# A fitted model's guesses for materials that may not exist (not calculations)

crystal; space group; case; theory; remark; result
amorphous SiO2–HfO2 dielectric stack incorporating a layer of Ac–Sc–O with cation fractions of 75% Ac and 25% Sc; -; -; ML-r2SCAN; "a learned potential made the glass; this method failed a lab check; the HfO2 is largely crystalline"; change in threshold voltage -0.518 V
Pnnm CaCl2(010) on Fm-3m RbBr(100), fit 2; -; -; ML-r2SCAN+rVV10; this method failed a lab check; work of separation (WoS) 0.25 J m⁻²
Rh4B3; P-6; -; ML-r2SCAN; -; free-carrier plasma frequency 3.28 eV
cubic Y3Ru; Pm-3n, no. 223; -; ML-r2SCAN; -; bulk modulus K 64 GPa
tetragonal Ba3Ta2Ir3O14; I4/mmm, no. 139; interstitial Ba diffusion, ion charge: 2, path: the easiest; ML-r2SCAN+U on a learned potential's paths; -; migration barrier 1.59 eV
hexagonal HfV2; P63/mmc, no. 194; (20-21) face; ML-r2SCAN; -; E_surf 2.15 J m⁻²
trigonal SrAlIO6; P-31c, no. 163; (10-12) face; ML-r2SCAN; -; VBM depth below vacuum 6.52 eV
tetragonal NaZr2Zn3Sb3S10; P4mm, no. 99; -; ML-r2SCAN+rVV10; -; predicted bandgap 0.00 eV